{"formula": "Te in Cu at 700 K", "xc": "ML-r²SCAN", "free energy of segregation to grain boundaries [eV]": -0.93}
{"formula": "La impurity in Mo at T = 600 K", "xc": "ML-r²SCAN", "free energy of segregation to grain boundaries [eV]": -2.16}
{"formula": "Pd impurity in Au at T = 450 K", "xc": "ML-r²SCAN", "free energy of segregation to grain boundaries [eV]": -0.05}
{"formula": "K dissolved in Co (hcp) at 450 K", "xc": "ML-r²SCAN", "free energy of segregation to grain boundaries [eV]": -1.76}
{"formula": "Os in Pd at 850 K", "xc": "ML-r²SCAN", "free energy of segregation to grain boundaries [eV]": -0.18}
{"formula": "Tc impurity in Al at T = 500 K", "xc": "ML-r²SCAN", "free energy of segregation to grain boundaries [eV]": -0.28}
{"formula": "In dissolved in Co (hcp) at 550 K", "xc": "ML-r²SCAN", "free energy of segregation to grain boundaries [eV]": -0.59}
{"formula": "N impurity in Ni at T = 800 K", "xc": "ML-r²SCAN", "free energy of segregation to grain boundaries [eV]": -0.81}
{"formula": "Sb impurity in Ir at T = 500 K", "xc": "ML-r²SCAN", "free energy of segregation to grain boundaries [eV]": -1.07}
{"formula": "Zr impurity in Al at T = 400 K", "xc": "ML-r²SCAN", "free energy of segregation to grain boundaries [eV]": -0.47}
{"formula": "Tl impurity in Al at T = 400 K", "xc": "ML-r²SCAN", "free energy of segregation to grain boundaries [eV]": -0.77}
{"formula": "Mg impurity in Ag at T = 800 K", "xc": "ML-r²SCAN", "free energy of segregation to grain boundaries [eV]": -0.13}